{"compound": "LaIn2FeS6", "space_group": "P-1", "method": "ML-r2SCAN+rVV10", "band-gap shift per unit pressure [meV/GPa]": -27}
{"compound": "PH₄C₈I₇Cl₆", "space_group": "C2/c", "method": "ML-r2SCAN+rVV10", "band-gap shift per unit pressure [meV/GPa]": -59}